triclinic Ru₄Co₃KO₁₂ (P1̄, triclinic) by ML-DFT (r2SCAN) => resistivity times mean free path 80 ×10⁻¹⁶ Ω m²